* In0.9375Al0.0625As0.9375Sb0.0625/In0.5625Al0.4375As0.4375Sb0.5625 on InAs(001): ML-HSE06 with spin–orbit coupling (remark: this method failed a lab check) hole barrier from the first layer into the second -0.22 eV
* HgGaPSe (space group R3m): ML-r2SCAN+rVV10 mean electron mass 0.061 m_e
* S4At2O15 (space group P1): ML-r2SCAN meta-GGA mean electron mass 4.5 m_e
* cadmium zinc sulfide (Cd4ZnS5) (space group R3m): ML-r2SCAN and r2SCAN+rVV10 electronic permittivity 5.50
* lithium cobalt tin sulfide (LiCoSnS4) (space group Imma): ML-r2SCAN meta-GGA static permittivity 11.7
* VH2 deposited on AlGaSb2(001): ML-r2SCAN with HSE06 band edges (remark: this method failed a lab check) electron barrier 0.38 eV
* Cr-Ru compound CrRu3 (space group Pmm2): ML-r2SCAN meta-GGA plasma frequency 5.03 eV
* Y4Mg3Cr6As10N2 (space group P3m1): ML-r2SCAN+rVV10 estimated band gap 0.00 eV
* MgNi6Zn6 (space group Immm), (100) surface: ML-r2SCAN meta-GGA surface energy 1.59 J/m2
* amorphous La0.48Nb0.3Hf0.22O1.91: ML-r2SCAN+rVV10 (remark: a learned potential made the glass) Young's modulus 89 GPa
* junction between LaAl0.5Sc0.5O3 and CaZr0.75Ti0.25O3 on SrTiO3(001): an ML model of a dielectric-dependent hybrid with spin–orbit coupling (remark: this method failed a lab check) electron barrier from the first layer into the second -1.70 eV
* Si0.46875Ge0.53125/Ge on In0.3125Ga0.6875As(001): ML-HSE06 with spin–orbit coupling (remark: this method failed a lab check) electron barrier from the first layer into the second 0.20 eV
* Sc-Cu-Ni compound ScCu2Ni2 (space group P4/mbm): ML-r2SCAN meta-GGA estimated band gap 0.00 eV
* C10H9N3O4 (space group P-1), oxygen interstitial: an ML model of the study of a defect (r2SCAN+rVV10, against HSE06's band edges) (remark: further charges may be stable) defect's formation energy in mid-gap, under the growth that favours it 1.47 eV
* barium scandium aluminum oxide (Ba6Sc2Al4O15) (space group Cc): ML-r2SCAN meta-GGA mean electron mass 0.84 m_e
* Pt-Pd-Hf-Rh compound Pt2PdHfRh4 (space group R-3m): ML-r2SCAN meta-GGA energy of formation -0.40 eV/atom